# Predictions of a model fitted to DFT for real and hypothetical materials (not simulated directly)

LiAgAc₂Te₄ (#121) by ML-r2SCAN -> incompressibility 40.6 GPa
B₂Hf₅Te₃ (#166) by ML-r2SCAN -> incompressibility 114 GPa